Rough figures, taken from calculations and perturbed at random

[approximate HSE06] o-HfO₂ (space group Pca2₁), vacancy–vacancy defect pair (V_O–V_O): association energy (energy cost of separating the pair) for V_O•• + V_O•• -> (V_O–V_O)•••• = -0.34 eV
[approximate HSE06] 4H-SiC, Cl–vacancy defect pair (Cl_C–V_C) (remark: Cl_C–v_C(+5) may not be converged): association energy (energy cost of separating the pair) for Cl_C••• + V_C•• -> (Cl_C–V_C)••••• = -1.91 eV
[approximate HSE06] wurtzite AlN, Ga–S defect pair (Ga_Al–S_N): association energy (energy cost of separating the pair) for Ga_Al× + S_N× -> (Ga_Al–S_N)× = -0.04 eV
[approximate HSE06] monoclinic ZrO₂, Ta–H defect pair (Ta_Zr–Hᵢ): association energy (energy cost of separating the pair) for Ta_Zr• + Hᵢ′ -> (Ta_Zr–Hᵢ)× = 0.45 eV
[approximate HSE06] α-quartz SiO₂ (space group P3₂21), C–vacancy defect pair (C_Si–V_Si) (remark: C_Si–v_Si(0) may not be converged; C_Si–v_Si can rearrange into a lower defect): association energy (energy cost of separating the pair) for C_Si× + V_Si× -> (C_Si–V_Si)× = 0.54 eV
[approximate HSE06] theta-Al₂O₃, vacancy–vacancy defect pair (V_O–V_O): association energy (energy cost of separating the pair) for neutral pair from neutral constituents = -0.07 eV
[approximate HSE06] wurtzite GaN, F–In defect pair (F_N–In_Ga): association energy (energy cost of separating the pair) for Fermi energy at the conduction band edge = 1.07 eV
[approximate HSE06] HfZrO₄ (space group Pc), Si–vacancy defect pair (Si_Hf–V_Zr), atomically ordered alloy (remark: Si_Hf–v_Zr(-4) may not be converged; Si_Hf–v_Zr can rearrange into a lower defect; v_Zr can rearrange into a lower defect): association energy (energy cost of separating the pair) for Si_Hf× + V_Zr′′′′ -> (Si_Hf–V_Zr)′′′′ = 1.68 eV